Values estimated by a neural network.

We ran ML-DFT (r2SCAN) on CaBiZnVO6 (Pnma) and found that its ΔH_f is -2.30 eV atom⁻¹.